Estimated by a model fitted to DFT

compound & space group & case & method & binding energy of the -1 complex [eV] \\
\hline
2H-MoS2 & P63/mmc & nearest-neighbor pair of an oxygen atom at an interstitial site and nitrogen on the sulfur site & ML-estimated HSE06 & 0.48 \\